Estimates, from a fitted model

# ML-estimated enthalpy of formation [eV/atom]; ML-estimated highest phonon frequency ω_max [THz]
GaH12Br3O6 is -1.1 99.1
YFe is -0.05 6.50
YAl9Cu3 is -0.29 10.8
INdS is -2.1 8.23
PrI3O12 (P6_3/m, hexagonal) is -0.8 27.1
CaPH3O5 is -2.2 85.7
I4Se is 0.03 6.61
InOsBr is -0.26 7.66
KCr(SeO4)2 is -1.4 27.9
La0.85Y0.15CoO2.982 is -2.6 20.4
H3BN2 is -0.50 113
As0.1P0.9 is -0.04 14.7
Cu3W is 0.19 8.02
LaS3 is -1.7 13.8
Na3Sb3Bi is -0.31 5.90
Yb5Co3Ge7 is -0.66 8.06
Cs2RbLaBr6 is -2.2 5.25
dinickel germanide (Ni2Ge) is -0.31 8.63
Co2O3 is -1.3 20.2
CoBr3 is -0.59 8.26
Nb7Pt is -0.22 7.97
Lu2I4O17 is -1.0 26.3
Cr8Ga41 is -0.08 9.01
CeIn4 is -0.42 4.74
La5O4(TeO3)2Cl3 is -2.9 20.7
Cs2ReBr6 (Fm-3m) is -1.3 6.99
InN2 is 0.32 32.5
ZnN2 is 0.12 50.5
TbAuGa is -0.8 5.97
Ag3YF6 is -2.4 14.3
FeClS is -0.8 13.6
CsInBr4 is -1.4 6.80